Estimates for ideal, clean interfaces

At the estimated r2SCAN+rVV10 level, rhombohedral RbYS$_{2}$(0001)/tetragonal PrOI(001) shows an ideal work of separation of 0.15 J m-2.

At the estimated r2SCAN+rVV10 level, face-centered cubic Al(111)/tetragonal Mo$_{5}$Ge$_{3}$(101) shows an ideal work of separation of 2.97 J m-2.

According to estimated r2SCAN+rVV10, cubic Ar(110)/trigonal Mg$_{3}$Nb$_{6}$O$_{11}$(11-20) has an ideal work of separation of 0.26 J m-2.

At the estimated r2SCAN+rVV10 level, C2/m TaAs2(10-1) on Im-3m W(110) shows an ideal work of separation of 3.09 J m-2.